# Output of a DFT surrogate for real and hypothetical materials

1. Zr6Mg23Si (Fm-3m, no. 225): ML-r2SCAN interband ε_2 at 1 eV 51.3
2. Pt2PdIr6 (P-3m1, no. 164): ML-r2SCAN interband ε_2 at 1 eV 71
3. PbSe3 (Pnma): ML-r2SCAN+rVV10 interband ε_2 at 1 eV 6.2
4. La6GaCu10Bi12Pd3 (P-4m2, no. 115): ML-r2SCAN+rVV10 interband ε_2 at 1 eV 27.7
5. La3Ga2Mg (P4/mmm): ML-r2SCAN interband ε_2 at 1 eV 44.3
6. CaY2Rh (Cmcm, no. 63): ML-r2SCAN interband ε_2 at 1 eV 31.1
7. Pt9FeAs2 (P2/m, no. 10): ML-r2SCAN interband ε_2 at 1 eV 41.6
8. KNb12C8Se8 (P3m1): ML-r2SCAN interband ε_2 at 1 eV 15.8
9. PdPt3In (P-1): ML-r2SCAN interband ε_2 at 1 eV 49.3
10. Sc4Sn2Cu5 (P2/m, no. 10): ML-r2SCAN interband ε_2 at 1 eV 29.5
11. YNi2Zn10 (Cm, no. 8): ML-r2SCAN interband ε_2 at 1 eV 43.0
12. Nb2CrSi3Pt4 (P-3, no. 147): ML-r2SCAN interband ε_2 at 1 eV 32.0
13. Sc8CIn3Te4 (R-3m, no. 166): ML-r2SCAN interband ε_2 at 1 eV 19.5
14. Ba2Pd6SnBi (C2/m): ML-r2SCAN interband ε_2 at 1 eV 21.7
15. MnNbCoReRh2 (P3m1, no. 156): ML-r2SCAN interband ε_2 at 1 eV 47.2
16. Zr3IrCo3Si2 (P-62m, no. 189): ML-r2SCAN interband ε_2 at 1 eV 26.3
17. Cd2NF (I41/amd, no. 141): ML-r2SCAN+rVV10 interband ε_2 at 1 eV 0.555
18. Sc2NbVCo10Ge4 (Immm, no. 71): ML-r2SCAN interband ε_2 at 1 eV 20.7
19. ZrTi4V4AgPd2 (Pmmm, no. 47): ML-r2SCAN interband ε_2 at 1 eV 49.6
20. ScTi2Al3 (Cmmm, no. 65): ML-r2SCAN interband ε_2 at 1 eV 32.0
21. Rh3PtGe2 (Pmc21, no. 26): ML-r2SCAN interband ε_2 at 1 eV 41.1
22. ordered CaIr2Sn0.5Ge1.5 (P-4m2, no. 115): ML-r2SCAN interband ε_2 at 1 eV 37.9
23. CaPt4Zn2Al (R-3m): ML-r2SCAN interband ε_2 at 1 eV 28.1
24. SrAu2Mo2 (P4/nmm): ML-r2SCAN interband ε_2 at 1 eV 29.3
25. P14GaSn (P4/mmm, no. 123): ML-r2SCAN interband ε_2 at 1 eV 9.2
26. BaSr4Pd (C2/c): ML-r2SCAN interband ε_2 at 1 eV 26.0
27. Al2V4CN (Cmmm, no. 65): ML-r2SCAN interband ε_2 at 1 eV 29.8
28. Ti2NbTe6 (C2/m): ML-r2SCAN+rVV10 interband ε_2 at 1 eV 21.0
29. BaHfPt2 (P4/mmm): ML-r2SCAN interband ε_2 at 1 eV 19.8
30. ordered ZrWSb0.5As0.5 (I4mm, no. 107): ML-r2SCAN interband ε_2 at 1 eV 32.4
31. Ca2Sc6Cu5Si4Au13 (Pmmm): ML-r2SCAN interband ε_2 at 1 eV 29.4
32. Hf6Mn10NbV3Fe4 (Pmmm, no. 47): ML-r2SCAN interband ε_2 at 1 eV 35.3